Formula, Space group, System, Theory, Remark, Acceptor level (0/-) above E_v [eV]
AlInCu2Te4, "I-42m, No. 121", Mg on the In site, ML-r2SCAN+rVV10 with HSE06 band edges, further charges may be stable, 0.03
BaGa2Ge2O8, C2/c, interstitial O, ML-r2SCAN with HSE06 band edges, further charges may be stable, 3.07
AgCuNa4P2, "C2/m, No. 12", missing P atom, ML-r2SCAN+rVV10 with HSE06 band edges, further charges may be stable, 1.43
TaSrKSe4, "P2_1/m, No. 11", antisite Sr on the Se sublattice, ML-HSE06, further charges may be stable, 2.61